Rough figures, taken from calculations and perturbed at random

monoclinic hafnium(IV) oxide, tin atom occupying a hafnium lattice site neighboring a strontium atom occupying a hafnium lattice site (Sn_Hf–Sr_Hf) | approximate hybrid DFT (HSE06) (remark: the host may rearrange around Sn_Hf–Sr_Hf(+1); a lower state of Sn_Hf–Sr_Hf(+1) may be missing; the host may rearrange around Sr_Hf(+2)) | binding energy (Fermi level at the host's own trapped hole's level, positive if bound) -0.3 eV
monoclinic gallium sesquioxide, sulfur atom occupying an oxygen lattice site neighboring a vacant gallium site (S_O–Va_Ga) | approximate hybrid DFT (HSE06) (remark: S_O–v_Ga can rearrange into a lower defect; v_Ga can rearrange into a lower defect) | binding energy (S_O× + Va_Ga′′′ ⇌ (S_O-Va_Ga)′′′, positive if bound) 0.79 eV